1. BaSrO2 (Cmcm): ML-PBEsol+U optical dielectric constant 4.01
2. Ag2 Br3 Cl1 Hg1 (Cm): ML-r²SCAN+rVV10 effective mass of a hole (m*h) 1.68 m_e